* NaLiV2O6 [Fd-3m, #227]: ML-r²SCAN+rVV10 shear modulus μ 32 GPa